Machine-learning estimates, not calculations

- SiO2 (P3221), P migration by the vacancy mechanism, α-quartz, on O's site, paired with a vacancy of O, charge 0: ML-r²SCAN migration barrier 4.28 eV
- ordered zinc-blende SiGe (F4̄3m, no. 216), vanadium interstitial migration, q=0: estimated r²SCAN migration barrier 1.5 eV
- SiC (F-43m), Au migration by the interstitial mechanism, 3C, charge -1: ML-estimated r²SCAN migration barrier 1.88 eV
- ZrO2 (P21/c), Ta migration by the interstitial mechanism, monoclinic, charge +3: ML-r²SCAN migration barrier 2.43 eV
- rock-salt TiN (Fm3̄m, no. 225), V_N-mediated Cr_N diffusion: ML-r²SCAN migration barrier 3.84 eV
- diamond-cubic C (Fd3̄m, no. 227), arsenic interstitial migration, q=+1: surrogate HSE06 migration barrier 4.1 eV
- rutile TiO₂ (P4₂/mnm, no. 136), barium interstitial migration, q=+2: ML-estimated r²SCAN migration barrier 1.7 eV
- C54 TiSi₂ (Fddd, no. 70), V_Ti-mediated C_Ti diffusion: ML-estimated r²SCAN migration barrier 3.55 eV